These calculated values have been blurred a little, so none is exact

compound, symmetry, case, theory, remark, result
alpha-quartz SiO2, P3221, Ge on Si's site next to interstitial Li, approximate HSE06, -, transition level above valence band (+1/-1) 4.91 eV
GaAs (gallium arsenide), -, O-on-As substitution adjacent to an As antisite on the Ga site (O(As)–As(Ga)), approximate HSE06, at or just beyond a band edge in HSE06, transition level above valence band (-1/-3) 2.3 eV